Estimates, from a fitted model

ML-estimated melting point T_m [kelvins]
Na₄H₄I: 800
Na3Bi2: 780
Pd₃Rh₂ (P3̄m1, #164): 1800
MnAg₃: 1200
K₂SBr₆: 770
Mg₀.₁₆Zn₀.₈₄S: 1700
Ir5Ni3: 2000
IF (Cmcm, #63): 350